Within ML-r2SCAN, WC [Pm-3m] (remark: without LO-TO splitting) is found to have a maximum zone-center phonon frequency (no LO-TO splitting) of 358 cm-1.
Within ML-r2SCAN+U, Fe3HfSrO8 [C2/c] (remark: without LO-TO splitting) is found to have a maximum zone-center phonon frequency (no LO-TO splitting) of 690 cm-1.
Zn4SiSnS4O4 [Imma] was studied in ML-r2SCANh (remark: without LO-TO splitting), where its maximum zone-center phonon frequency (no LO-TO splitting) equals 952 cm-1.
FeSc3O6 [Cmc21] was studied in ML-r2SCAN0 (remark: without LO-TO splitting), where its maximum zone-center phonon frequency (no LO-TO splitting) equals 735 cm-1.
Within ML-r2SCANh, SnB2S4 [P21/c] (remark: without LO-TO splitting) is found to have a maximum zone-center phonon frequency (no LO-TO splitting) of 793 cm-1.
Within ML-r2SCAN, V2TiTe2 [Immm] (remark: without LO-TO splitting) is found to have a maximum zone-center phonon frequency (no LO-TO splitting) of 268 cm-1.
Within ML-r2SCAN+U, Bi3Ni3InBaO10 [P63] (remark: without LO-TO splitting) is found to have a maximum zone-center phonon frequency (no LO-TO splitting) of 665 cm-1.
Mo3Sc2O12 [R-3c] was studied in ML-r2SCAN (remark: without LO-TO splitting), where its maximum zone-center phonon frequency (no LO-TO splitting) equals 1011 cm-1.
Within ML-r2SCAN, Ta5W2 [P4/mbm] (remark: without LO-TO splitting) is found to have a maximum zone-center phonon frequency (no LO-TO splitting) of 205 cm-1.
MgSr2H3Br2F [P4/nmm] was studied in ML-r2SCAN+rVV10 (remark: without LO-TO splitting), where its maximum zone-center phonon frequency (no LO-TO splitting) equals 1277 cm-1.
Ag3GaIn12Sc4S8 [Amm2] was studied in ML-r2SCAN (remark: without LO-TO splitting), where its maximum zone-center phonon frequency (no LO-TO splitting) equals 329 cm-1.
Cu25V6O27 [P-1] was studied in ML-r2SCAN+U (remark: without LO-TO splitting), where its maximum zone-center phonon frequency (no LO-TO splitting) equals 794 cm-1.
Within ML-r2SCAN, VBa2N3 [Cmce] (remark: without LO-TO splitting) is found to have a maximum zone-center phonon frequency (no LO-TO splitting) of 904 cm-1.
Within ML-r2SCANh, PbNa2S2 [P-3m1] (remark: without LO-TO splitting) is found to have a maximum zone-center phonon frequency (no LO-TO splitting) of 233 cm-1.
Within ML-r2SCAN+U, Co11Zn3Al4Ta3O30 [P-1] (remark: without LO-TO splitting) is found to have a maximum zone-center phonon frequency (no LO-TO splitting) of 799 cm-1.
Within ML-r2SCAN, Ca2SiS4 [R-3] (remark: without LO-TO splitting) is found to have a maximum zone-center phonon frequency (no LO-TO splitting) of 541 cm-1.
Within ML-r2SCAN, Nb4Ta2Ca7O21 [R-3m] (remark: without LO-TO splitting) is found to have a maximum zone-center phonon frequency (no LO-TO splitting) of 852 cm-1.
SrPdS2O8 [R-3] was studied in ML-r2SCAN+U (remark: without LO-TO splitting), where its maximum zone-center phonon frequency (no LO-TO splitting) equals 1212 cm-1.
Within ML-r2SCAN, Fe4WTa [F-43m] (remark: without LO-TO splitting) is found to have a maximum zone-center phonon frequency (no LO-TO splitting) of 384 cm-1.
HgMgLi2P2 [I-42d] was studied in ML-r2SCANh (remark: without LO-TO splitting), where its maximum zone-center phonon frequency (no LO-TO splitting) equals 395 cm-1.
Within ML-r2SCAN, CdBa2O3 [C2/c] (remark: without LO-TO splitting) is found to have a maximum zone-center phonon frequency (no LO-TO splitting) of 551 cm-1.
Within ML-r2SCAN, Cr2Sm2Sr2TeO10 [P1] (remark: without LO-TO splitting) is found to have a maximum zone-center phonon frequency (no LO-TO splitting) of 760 cm-1.
Hf2EuRbO6 [P2/m] was studied in ML-r2SCAN0 (remark: without LO-TO splitting), where its maximum zone-center phonon frequency (no LO-TO splitting) equals 775 cm-1.
Fr2NpO2Cl4 [C2/m] was studied in ML-r2SCAN+rVV10 (remark: without LO-TO splitting), where its maximum zone-center phonon frequency (no LO-TO splitting) equals 847 cm-1.